Estimates, from a fitted model

Columns: ML-estimated E_g [eV]; ML-estimated polycrystalline shear modulus [GPa]
Ga0.98Co0.02N: 3.06, 113
K2Mg2H8Ru: 3.10, 24.4
AgCd$_{2}$InSe$_{3.6}$S$_{0.4}$: 1.27, 15.2
Ca$_{2}$V$_{4}$(SO$_{6}$)$_{3}$: 2.25, 43.8
RbSbTeO6: 2.92, 47.9
Cs$_{3}$Sm$_{2}$AgBi$_{2}$S$_{8}$: 1.64, 20.6
In0.1Ga0.9Sb: 0.63, 31.3
Li$_{2}$TeOF$_{4}$: 5.65, 18.4
Cs3As1.56Bi0.44Br9: 2.46, 7.6
monoclinic KSr$_{2}$Ta$_{3}$O$_{10}$ (P2$_{1}$/m, No. 11): 3.84, 64
InO$_{2}$: 3.11, 65
Sc$_{0.01}$Sb$_{1.99}$Se$_{3}$: 1.12, 14.4
K2NaScI6 (Fm-3m): 2.77, 6.9
ZnSnP$_{1.72}$As$_{0.28}$: 1.47, 38.6
C$_{2}$H$_{5}$P$_{3}$N$_{4}$SI$_{4}$: 2.69, 6.8
orthorhombic Na$_{2}$MgGe (Cmcm, No. 63): 0.62, 17.6